Estimates for ideal, clean interfaces

ML-r²SCAN+rVV10 gives CuI(100) (F-43m) on a BaGeO3(001) (P2_12_12_1) substrate a W_sep of 0.53 J m⁻².
ML-r²SCAN+rVV10 predicts that Na3Sb(10-10) (P6_3/mmc) on a CsCuO(100) (Cmcm) substrate has a W_sep of 0.44 J m⁻².
ML-r²SCAN+rVV10 predicts that Ir2Si(100) (Pnma) on a Cu(100) (Fm-3m) substrate has a W_sep of 3.64 J m⁻².
ML-r²SCAN+rVV10 predicts that Cu3Au(111) (Pm-3m) on a Cr2AlC(0001) (P6_3/mmc) substrate has a W_sep of 3.85 J m⁻².